Approximate values: calculated results with some random noise added.

The transition level (3+/+) below Ec obtained with approximate hybrid DFT (HSE06) for a nearest-neighbor V_N–Ge_Si pair in β-trisilicon tetranitride is 5.54 eV.
Approximate hybrid DFT (HSE06) predicts the transition level (5+/3+) below Ec for a nearest-neighbor Oᵢ–Cl_O pair in m-zirconium(IV) oxide (remark: Cl_O–O_i(+5) has rearranged away from the named sites; the host may rearrange around Cl_O–O_i(+5); Cl_O–O_i(+5) may not be converged; Cl_O–O_i(+3) has rearranged away from the named sites) to be 4.4 eV.
Estimated donor ionization energy (+/0) for a nearest-neighbor Si_Al–Mg_Al pair in sapphire (aluminum(III) oxide) (approximate hybrid DFT (HSE06)): 7.75 eV.
In this work, the acceptor level (0/−) below Ec for a nearest-neighbor W_Hf–Lu_Hf pair in monoclinic hafnium(IV) oxide at the approximate hybrid DFT (HSE06) level is about 1.88 eV.
Entry for As on Te's site next to Cl on Te's site in zinc-blende CdTe (F-43m) (remark: the host may rearrange around As_Te–Cl_Te(+2)): approximate hybrid DFT (HSE06) transition level (2+/0) below Ec = 1.5 eV.
Result for V_Ga in indium gallium zinc oxide (InGaZnO₄) (P2/m, ordered arrangement of the alloy atoms) (remark: the host may rearrange around v_Ga(0); v_Ga can rearrange into a lower defect), approximate hybrid DFT (HSE06) level, transition level (0/3−) below Ec: 1.58 eV.
We report the approximate hybrid DFT (HSE06) triple acceptor level (2−/3−) below Ec for a nearest-neighbor V_W–Mo_W pair in tungstenite (tungsten(IV) sulfide) (P6₃/mmc) (remark: Mo_W–v_W(-3) may not be converged) as 0.13 eV.
